Estimated by a model fitted to DFT

{"compound": "Pm-3m ErMg(100) on P63/mcm Hf5Ge3(10-10)", "method": "ML-r²SCAN+rVV10", "work of separation [J/m2]": 2.9}
{"compound": "rhombohedral Ti₈C₅(011̄2) deposited on tetragonal InGaAs₂(001) [zincblende (100)]", "method": "ML-r²SCAN+rVV10", "remark": "this method failed a lab check: work of separation", "work of separation [J/m2]": 2.3}